ML estimates for possibly hypothetical materials

Calculations on a GeO2(10-10) (P3_121)/GaAs(100) (F-43m) junction, coincidence cell 2 with ML-r2SCAN+rVV10 (remark: this method failed a lab check) yield a W_sep of 1.99 J/m2.

With ML-r2SCAN+rVV10, we obtain for Sn2BiAsS6 (space group P-1, #2) a hole effective mass of 0.68 m_e.